Estimates for ideal, clean interfaces

Pnna SnWO<sub>4</sub>(010)/F-43m AlP(110) stack; ML-r2SCAN+rVV10; work per unit area to separate the interface into two free surfaces: 0.6 J/m2
P4/nmm InBi(102) on R3m MoS2(0001); ML-r2SCAN+rVV10 (remark: this method failed a lab check: work of separation); work per unit area to separate the interface into two free surfaces: 0.27 J/m2
Cmcm CaAg(001) on R-3m Sb2Te3(0001); ML-r2SCAN+rVV10 (remark: this method failed a lab check: work of separation); work per unit area to separate the interface into two free surfaces: 1.46 J/m2
P4/mmm FeNi(001) on I4/mcm CoSn2(101); ML-r2SCAN+rVV10; work per unit area to separate the interface into two free surfaces: 2.78 J/m2